Approximate values from a learned model:

Calculations on Co alloyed with Bi (T = 600 K) with ML-r2SCAN yield a free energy of segregation to grain boundaries of -1.06 eV. With ML-r2SCAN+D4, we obtain for hexagonal ScCl$_3$ (#194) a static dielectric constant of 6.6. With ML-r2SCAN, we obtain for monoclinic CaBe$_2$Se$_3$ (#9) (at 300 K) an isotopically pure lattice thermal conductivity of 3.03 W/(m K). Calculations on the Ta$_{0.8}$B$_{0.2}$O$_{2.3}$/Ge heterojunction with ML-r2SCAN with hybrid band edges (remark: a learned potential made the glass; this method failed a lab check) yield an electron barrier of 1.65 eV. Calculations on the interface of KTa$_{0.25}$Sb$_{0.75}$O$_3$ with K$_{0.5}$Ag$_{0.5}$NbO$_3$, strained to LSAT (001) with an ML model of a dielectric-dependent hybrid + SOC (remark: this method failed a lab check) yield a hole barrier from the first layer into the second of -1.34 eV. Calculations on monoclinic CaSrYTaO$_6$ (#4) with ML-DD-RSH-CAM with spin-orbit coupling yield a predicted band gap of 7.25 eV. With ML-r2SCAN+rVV10, we obtain for amorphous 39.3TeO$_2$–25.8PbO–12.4La$_2$O$_3$–22.5SiO$_2$ (mol%) (remark: a learned potential made the glass) a density of 5.81 g/cm³. Calculations on VCr3 (P4/mmm) with ML-r2SCAN yield a phonon-limited resistivity at 300 K of 9.7 μΩ cm. With ML-r2SCAN, we obtain for the orthorhombic Ca$_2$OBr$_2$(101) surface (#62) a surface energy of 0.31 J/m². Calculations on ML HfSe$_2$ contacted by Sc(0001) with ML-r2SCAN+rVV10 with HSE06 band edges (remark: this method failed a lab check) yield an electron barrier of 0.16 eV. With ML-r2SCAN+rVV10, we obtain for ML HfSe$_2$ contacted by Hf(10-10) a unrelaxed work of separation of 1.98 J/m². Calculations on amorphous 51TiO$_2$–43ZrO$_2$–6GeO$_2$ (mol%) with ML-r2SCAN+rVV10 (remark: a learned potential made the glass) yield a Young's modulus of 127 GPa. With ML-r2SCAN+U, we obtain for monoclinic La$_6$NbCuO$_{13}$ (#12) a hole mass of 3.3 m_e. Calculations on monoclinic CaSc$_3$Tl$_2$O$_6$ (#12) with ML-HSE06 yield a predicted band gap of 0.00 eV. Calculations on amorphous Al$_{0.6}$Si$_{0.4}$O$_{1.322}$N$_{0.252}$ with ML-r2SCAN (remark: a learned potential made the glass) yield a predicted gap with tail states of 3.64 eV. With ML-r2SCAN, we obtain for the cubic Ce$_3$InC(100) surface (#221) an adsorption energy of OH by r2SCAN of -2.44 eV. With ML-r2SCAN+rVV10 with HSE06 band edges, we obtain for Fm-3m CoSi2(111) on P63/mmc BaAgP(10-10) (remark: this method failed a lab check) an electron barrier of 0.74 eV. Calculations on the interface of InGaAs (In fraction 0.3125) with InAlAs (In fraction 0.6875), strained to GaAs (001) with ML-HSE06 + SOC (remark: this method failed a lab check) yield a hole barrier from the first layer into the second of 0.05 eV. Calculations on Cs4Si5Ag2PdS14 (P-3m1) with ML-r2SCAN yield a bulk modulus of 16.2 GPa. With ML-r2SCAN, we obtain for the monoclinic Cu$_4$Al$_5$Ge(201) surface (#12) a work function of 4.41 eV. Calculations on Ag alloyed with Cl (T = 650 K) with ML-r2SCAN yield a free energy of segregation to grain boundaries of -0.49 eV. With ML-r2SCAN, we obtain for a dilute Ga solute in Pd (Im-3m) a heat of solution from its element of -2.04 eV. Calculations on Ti2Al9Ni10 (C2/m) with ML-PBEsol + SOC yield a phonon-limited resistivity at 300 K of 33.1 μΩ cm. With ML-HSE06, we obtain for rhombohedral Y$_4$TiSe$_2$S$_6$ (#160) a predicted band gap of 1.71 eV.